Output of a DFT surrogate for known or invented materials (not simulated directly):

[ML-r²SCAN] TaZnLiO4 [No. 95]: formation energy = -2.54 eV/atom
[ML-r2SCAN+rVV10 with HSE06 band edges] monolayer Bi2Te3 on Mo(100) (remark: this method failed a lab check): electron barrier = -0.63 eV
[ML-r²SCAN] (0 1 0)-oriented NbPO4 surface [No. 63]: ionization energy = 5.63 eV
[an ML model of a dielectric-dependent hybrid+SOC] β-AlGa0.75In0.25O3/β-AlGaO3 interface, pseudomorphic on β-AlIn0.5Ga0.5O3(010) (remark: this method failed a lab check): hole barrier from the first layer into the second = -0.08 eV
[an ML model of a dielectric-dependent hybrid+SOC] La0.5Y0.5ScO3/SrZr0.25Hf0.75O3 on KTaO3(001) (remark: this method failed a lab check): hole barrier from the first layer into the second = 0.53 eV
[ML-r2SCAN with HSE06 band edges] Pb3AgMg7F21 [No. 1], native fluorine interstitial (remark: further charges may be stable): transition level above valence band (0/-1) = 1.51 eV
[ML-r2SCAN+rVV10 with HSE06 band edges] Li3Sb(100)/Cu3NbS4(110) junction: valence offset (film less substrate) = 2.18 eV
[ML-r²SCAN] (0001)-oriented Ta2Ba4O9 surface [No. 165]: ionization energy = 2.71 eV
[ML-r²SCAN] TiNi2Ga/GaAs(001) interface: interface energy = 0.84 J/m²
[ML-HSE06+SOC] Ga0.125Al0.875Sb/Ga0.3125Al0.6875Sb interface, pseudomorphic on GaSb(001) (remark: this method failed a lab check): hole barrier from the first layer into the second = -0.09 eV
[ML-r2SCAN+U] TiCrIn2F8 [No. 2]: hole mass = 2.54 m_e
[ML-HSE06+SOC] Al0.25In0.75As/In0.75Al0.125Ga0.125As0.875P0.125 interface, pseudomorphic on In0.625Al0.375As(001) (remark: this method failed a lab check): electron barrier from the first layer into the second = -0.10 eV
[ML-HSE06 on a learned potential's paths] CaLa2GeO6 [No. 148], Ca_i migration, ion charge: 2, path: the easiest: migration barrier = 0.33 eV
[ML-r2SCAN+rVV10] amorphous Ge45As19Se10Te26 (remark: a learned potential made the glass): Young's modulus = 33.8 GPa
[ML-HSE06+SOC] Al0.25Ga0.75As0.8125P0.1875/Al0.1875In0.8125As interface, pseudomorphic on GaAs(001) (remark: this method failed a lab check): electron barrier from the first layer into the second = -0.60 eV
[ML-r2SCAN+rVV10 with HSE06 band edges] InAl3As4 [I-42m], Al on In's site (remark: further charges may be stable): transition level above valence band (0/-1) = 2.25 eV
[ML-r²SCAN] Ni2ZrGe2 [No. 139]: formation energy = -0.56 eV/atom
[ML-r²SCAN] strontium carbonate (SrCO3) [No. 62], C and O on each other's sites, charge: 0: energy to exchange two nearby atoms = 10.00 eV
[ML-r2SCAN+D3] Ge–Si–As–Te glass (13 at.% Ge, 6 at.% Si, 8 at.% As and 73 at.% Te) (remark: a learned potential made the glass): estimated gap without tail states = 0.99 eV
[ML-r2SCAN+rVV10] BeCd3Se4 [No. 215], Cd and Se on each other's sites, charge: 0: energy to exchange two nearby atoms = 4.47 eV
[ML-r2SCAN+rVV10] (0 0 1)-oriented SnLi2I2Cl2 surface [No. 139]: ionization energy = 5.93 eV
[ML-r2SCAN+rVV10] rock salt-type TaC(001)/Cu(111) interface (remark: this method failed a lab check): work of separation = 2.48 J/m²
[ML-HSEsol] zinc blende Sn0.5Si0.5 (remark: without LO-TO splitting): highest zone-center phonon frequency = 370 cm-1
[ML-r²SCAN] ZrRu–a-HfSiO4 interface (remark: a learned potential made the glass; this method failed a lab check): effective work function = 3.99 eV
[ML-r2SCAN+rVV10] Ag3Ca2 [No. 55]: bulk modulus = 48.5 GPa
[ML-r2SCAN+rVV10 with HSE06 band edges] LaCu2(0001) on top of cubic ZrO2(111) (remark: this method failed a lab check): electron barrier = 0.64 eV
[ML-r2SCAN+rVV10 with HSE06 band edges] monolayer Sb2Te3 on Nb(110) (remark: this method failed a lab check): electron barrier = -0.17 eV
[ML-HSE] TlCsTe [No. 62], native tellurium interstitial (remark: further charges may be stable): transition level above valence band (+1/0) = 0.28 eV
[ML-GGA-PBEsol] (0 0 1)-oriented Nb6NiSb surface [No. 11]: work function = 4.23 eV
[ML-HSE] ZrScLaBaO6 [No. 12]: estimated band gap = 5.12 eV
[ML-r²SCAN] cesium nitrite (CsNO2) [No. 152]: static dielectric constant = 5.90
[ML-r2SCAN+rVV10] ML GaTe/NiSi2(110): unrelaxed work of separation = 0.34 J/m²